orthorhombic Ba6Ag5In (Immm) by ML-DFT-r2SCAN => plasma energy 3.19 eV
monoclinic MnZn5CuRh4 (Pm), Zn diffusing interstitially, path: the easiest by ML-r2SCAN on a learned potential's paths => barrier height for migration 0.37 eV
Cd14TiSe16 (Pma2), Ti vacancy, in the growth that favours it most by ML-r2SCAN with HSE06 band edges (remark: further charges may be stable) => defect formation energy with EF halfway between the VBM and CBM 2.10 eV
tetragonal TbAgF4 (I41md) by ML-DFT-r2SCAN => effective mass (holes) 8.4 m_e
In0.3125Al0.6875As0.25P0.75/In0.1875Al0.8125As0.0625P0.9375 heterojunction on GaAs(110) by ML-HSE06 with spin–orbit coupling (remark: this method failed a lab check) => barrier height for holes going from In0.3125Al0.6875As0.25P0.75 to In0.1875Al0.8125As0.0625P0.9375 0.14 eV
tetragonal Y4MnZn3Si8Ni4 (P4/nmm), (1 0 0)-oriented surface by ML-DFT-r2SCAN => surface formation energy 1.50 J/m2
a-Si0.68P0.19Al0.13O2.03 by ML-r2SCAN+rVV10 (remark: a learned potential made the glass) => modulus of elasticity in tension 65 GPa
cubic ordered CdSe0.875S0.125 (F-43m) by ML-DFT-r2SCAN => effective mass (holes) 0.83 m_e
a-Si0.51Mg0.21La0.17Al0.11O1.65 by an ML model of a learned potential => mass density (ρ) 3.29 g cm⁻³
a-Si0.83Y0.17OxNy (N/(N+O) = 0.29) by an ML model of a learned potential => mass density (ρ) 3.02 g cm⁻³
tetragonal ordered Sr0.75Ca0.25Zn2Ge2 (P4/nmm) by ML-DFT-r2SCAN => plasma energy 4.28 eV
tetragonal MnZr3O8 (I-42m), Cr replacing Mn (Cr_Mn) by ML-r2SCAN with HSE06 band edges (remark: further charges may be stable) => (1-/0) level relative to the valence band maximum 2.21 eV
1L-WSi2N4 on a Pd(111) electrode by ML-r2SCAN+rVV10 with HSE06 band edges (remark: this method failed a lab check) => φBn 1.34 eV
rhombohedral Na3Ho3PaTe8 (R-3m) by ML-DFT-r2SCAN => average electron effective mass 0.78 m_e
monoclinic Mg2NbRu3Sb3 (Cc) by ML-DFT-r2SCAN => effective mass (holes) 1.01 m_e
crystalline Pb3Pt/a-HfO2 by ML-DFT-r2SCAN (remark: a learned potential made the glass) => work of adhesion Wad for rigid separation 0.26 J/m2
a-Ti0.49Zr0.25Ta0.21Si0.05O2.105 by ML-r2SCAN+rVV10 (remark: a learned potential made the glass) => energy of formation from the elements -3.31 eV atom⁻¹
Pb(111)/TiO2(101) (anatase structure) stack by ML-r2SCAN+rVV10 with HSE06 band edges => φBn 0.17 eV
Ca(111)/ZnO(10−10) (wurtzite type) stack by ML-r2SCAN+rVV10 with HSE06 band edges => φBn -0.41 eV
monoclinic Ge(SO3)2 (P21/c) by ML-DFT-r2SCAN => static dielectric constant ε0 6.8
orthorhombic Na2Te3 (Pnma) by ML-r2SCAN+rVV10 => average lattice thermal conductivity κL at 300 K without isotope scattering (Boltzmann transport equation, r2SCAN) 0.54 W/(m·K)
triclinic La10Mg4Sn5O30 (P-1), Sn vacancy (V_Sn) by ML-DFT-HSE06 (remark: further charges may be stable) => (0/1+) level relative to the valence band maximum 1.01 eV
2L-ScOCl by ML-r2SCAN+rVV10 (remark: this method failed a lab check) => reversible work of separation per unit interface area 0.209 J/m2
monoclinic WMo2O7 (P21), (1 0 0)-oriented surface by an ML model of the study of adsorption in HSE06 (starting from r2SCAN's structures) => HSE06-calculated hydrogen adsorption energy ΔE_H -0.54 eV